ML-r2SCAN meta-GGA gives monoclinic LiN$_{3}$ (C2/m) an electron Frohlich coupling of 4.7.

ML-r2SCAN meta-GGA gives Ga2AlSe2S2 (R-3m) an electron Frohlich coupling of 0.73.

ML-r2SCAN meta-GGA gives triclinic Cr$_{17}$O$_{21}$N$_{3}$ (P1) an electron Frohlich coupling of 2.38.

ML-r²SCAN+rVV10 and r²SCAN predicts that monoclinic Zn$_{4}$MnTe$_{5}$ (Cm) has an electron Frohlich coupling of 0.54.

ML-r2SCAN meta-GGA gives tetragonal In$_{2}$WO$_{6}$ (P4$_{2}$/mnm) an electron Frohlich coupling of 1.87.

ML-r2SCAN meta-GGA predicts that tetragonal Ba$_{2}$Cu$_{2}$TeSF$_{2}$ (P4mm) has an electron Frohlich coupling of 1.77.

ML-r2SCAN meta-GGA predicts that tetragonal SrHgZn$_{2}$S$_{4}$ (I$\bar{4}$2m) has an electron Frohlich coupling of 0.99.

ML-r2SCAN meta-GGA predicts that PaTeO4 (Cc) has an electron Frohlich coupling of 4.7.

ML-r2SCAN meta-GGA predicts that monoclinic Bi(SO$_{4}$)F (C2/m) has an electron Frohlich coupling of 4.3.

ML-r2SCAN meta-GGA predicts that orthorhombic BaVO$_{3}$Cl (Pnma) has an electron Frohlich coupling of 7.1.

ML-r2SCAN meta-GGA predicts that orthorhombic Ca$_{2}$NiTiO$_{5}$ (Cccm) has an electron Frohlich coupling of 3.62.

ML-r²SCAN+rVV10 and r²SCAN gives rhombohedral ordered Ba$_{0.625}$Ca$_{0.375}$Te (R$\bar{3}$m) an electron Frohlich coupling of 1.56.

ML-r2SCAN meta-GGA gives SnAs2O7 (P63/m) an electron Frohlich coupling of 1.95.

ML-r2SCAN meta-GGA predicts that PtGa4As4S (R3m) has an electron Frohlich coupling of 0.119.

ML-r²SCAN+rVV10 and r²SCAN gives rhombohedral Ba$_{6}$P$_{3}$N (R$\bar{3}$) an electron Frohlich coupling of 1.05.

ML-r²SCAN+rVV10 and r²SCAN gives Ba2BeAsP (P21) an electron Frohlich coupling of 1.44.